Machine-learning estimates, not calculations

{"formula": "tetragonal SnO(001) on top of tetragonal ZnGa2S4(100)", "xc": "ML-r2SCAN+rVV10", "work of separation per unit area [J/m2]": 0.27}